tetragonal AlGaAs2(112) [zincblende (110)] grown on PbFCl-type LaSF(001); ML-r2SCAN+rVV10 (remark: this method failed a lab check); work of separation W_sep: 0.67 J/m2